Within ML-HSE, a F substitutional on Te in ruthenium ditelluride (RuTe₂) (P2₁/c) (remark: further charges may be stable) is found to have a (+1/0) thermodynamic transition level above the valence band edge of 0.17 eV.
A Sn-on-N antisite defect in strontium tin nitride SrSnN₂ (I4̄2d) was studied in ML-r²SCAN with HSE06 band edges (remark: further charges may be stable), where its (+1/0) thermodynamic transition level above the valence band edge equals 1.21 eV.
Interstitial H in Fe₄O₉Sb₂ (Pbam) was studied in ML-r²SCAN with HSE06 band edges (remark: further charges may be stable), where its (+1/0) thermodynamic transition level above the valence band edge equals 2.42 eV.
Within ML-DD-RSH-CAM, a Ta substitutional on Zr in zirconium silicate (ZrSiO₄) (I4₁/a) (remark: further charges may be stable) is found to have a (+1/0) thermodynamic transition level above the valence band edge of 5.10 eV.
An In substitutional on Se in BiO₈Sb₇Se₄ (C2/c) was studied in ML-r²SCAN+rVV10 with HSE06 band edges (remark: further charges may be stable), where its (+1/0) thermodynamic transition level above the valence band edge equals 1.13 eV.
A Pr substitutional on Ba in barium bismuth oxide Ba₄Bi₂O (I4mm) was studied in ML-r²SCAN+rVV10 with HSE06 band edges (remark: further charges may be stable; 4f levels left out), where its (+1/0) thermodynamic transition level above the valence band edge equals 1.06 eV.
A missing P atom in ordered ZnSnAs₀.₅P₁.₅ (C2) was studied in ML-DD-RSH-CAM (remark: further charges may be stable), where its (+1/0) thermodynamic transition level above the valence band edge equals 0.62 eV.
Within ML-r²SCAN with HSE06 band edges, a S substitutional on N in zinc germanium nitride (ZnGeN₂) (Pna2₁) (remark: further charges may be stable) is found to have a (+1/0) thermodynamic transition level above the valence band edge of 3.22 eV.
Within ML-r²SCAN with HSE06 band edges, the Ag self-interstitial in silver scandium selenide AgScSe₂ (I4̄2d) (remark: further charges may be stable) is found to have a (+1/0) thermodynamic transition level above the valence band edge of 2.22 eV.
Within ML-r²SCAN with HSE06 band edges, a N substitutional on O in Ga₄GeO₈ (C2/m) (remark: further charges may be stable) is found to have a (+1/0) thermodynamic transition level above the valence band edge of 0.81 eV.
Within ML-r²SCAN+rVV10 with HSE06 band edges, a Tb substitutional on Cd in CdCu₂GeSe₂Te₂ (C2) (remark: further charges may be stable; 4f levels left out) is found to have a (+1/0) thermodynamic transition level above the valence band edge of 0.76 eV.
Within ML-DD-RSH-CAM, O vacancy in K2SrTaCd2GaO8 (C2/m) (remark: further charges may be stable) is found to have a (+1/0) thermodynamic transition level above the valence band edge of 3.75 eV.